Output of a DFT surrogate (not first-principles results)

| Formula | Symmetry | Method | Predicted band gap with spin-orbit coupling [eV] |
|---|---|---|---|
| Mg4NiMn3O8 | C2/m, No. 12 | ML-r2SCAN+U | 2.67 |
| BOI | Pca21, No. 29 | ML-HSE06+D3 | 3.79 |
| ordered CsIn0.5Al0.5Te2 | C2, No. 5 | ML-HSEsol | 2.32 |
| Ag5AuGa19 | I4mm | ML-r2SCAN | 0.00 |
| Hf3CoRh2 | P3, No. 143 | ML-r2SCAN | 0.00 |
| Ba2SnPN | P4/mmm, No. 123 | ML-r2SCAN | 0.00 |
| BaWRh2 | P4/mmm | ML-r2SCAN | 0.00 |
| Ta3Fe8W | P3m1, No. 156 | ML-r2SCAN | 0.00 |